Surrogate-model predictions

With surrogate HSE06, we obtain for one O atom in an interstitial position and the W_Ge substitutional defect side by side in diamond-cubic Ge [Fd-3m] a defect-pair binding energy for W_Ge(+1) + O_i(0) → W_Ge–O_i(+1) of 0.29 eV. Calculations on substitutional Mg on the Hf sublattice next to a P atom occupying an O site in Hf0.5Zr0.5O2 in hafnia's polar orthorhombic form, with Hf and Zr in alternate (001) planes with ML-HSE06 yield a E_B (neutral) of 4.68 eV. Calculations on B substituting for Sn neighboring vanadium at an interstitial site in α-SnO [#129] with surrogate HSE06 yield a complex binding energy (n-type limit, EF = Ec, isolated defects minus complex) of 1.61 eV. Calculations on Hf at a site normally held by Al as a nearest neighbour of an extra Na atom between lattice sites in α-Al2O3 [R-3c] with estimated HSE06 yield a binding energy evaluated at mid-gap of -0.3 eV. With surrogate HSE06, we obtain for a complex of a single C atom replacing Be and the S_O substitutional defect at nearest-neighbour separation in bromellite (BeO) an equilibrium binding energy at the conduction band's bottom of 1.81 eV. With ML-estimated HSE06, we obtain for the nearest-neighbour configuration of substitutional Cd on the Ga site and the Hf_Ga substitutional defect in wurtzite GaN a Fermi-level-dependent binding energy at the conduction band's bottom of 0.56 eV. With ML-predicted HSE06, we obtain for Sc on Al's site next to Se on N's site in 2H-AlN a charge-neutral pair binding energy of 0.44 eV. Calculations on a vacancy of Ga next to interstitial F in monoclinic Ga2O3 with ML-predicted HSE06 yield a fixed-charge binding energy (q = 0) of 1.86 eV. With ML-estimated HSE06, we obtain for Mg at a site normally held by Ga directly beside the Sb monovacancy in zinc-blende GaSb a fixed-charge binding energy (q = -2) of 0.46 eV. Calculations on a nearest-neighbor pair of an extra, interstitial potassium atom and a zirconium atom occupying a cadmium site in zinc-blende CdTe with ML-HSE06 yield a neutral-state association energy of 0.15 eV. Calculations on a complex of a Na atom at an interstitial site and interstitial Na in α-quartz SiO2 with ML-predicted HSE06 yield a binding energy (positive if they attract) (Na_i(+1) + Na_i(+1) → Na_i–Na_i(+2)) of -1.08 eV. With ML-predicted HSE06, we obtain for one Be atom in place of a host Hf atom as a nearest neighbour of the W-on-Hf substitution in monoclinic HfO2 an association energy for Be_Hf(-2) + W_Hf(+1) → Be_Hf–W_Hf(-1) of 0.8 eV. With surrogate HSE06, we obtain for F substituting for O paired with an extra, interstitial O atom in monoclinic ZrO2 [P21/c] a binding energy at E_F = the conduction band's bottom of 0.98 eV. With ML-HSE06, we obtain for Pt substituting for C in the first coordination shell of a single F interstitial in 3C-SiC [F-43m] an equilibrium binding energy at the valence band's top of 1.07 eV. Calculations on a single O vacancy immediately neighbouring Be occupying one Zn site in crystalline InGaZnO4, with Ga and Zn ordered in rows with surrogate HSE06 yield a binding energy (positive if they attract) (Be_Zn(0) + v_O(0) → Be_Zn–v_O(0)) of -0.05 eV. With surrogate HSE06, we obtain for Ti substituting for In next to O on the In sublattice in bixbyite In2O3 a binding energy (positive if they attract) (Fermi level at the conduction band's bottom) of 0.93 eV.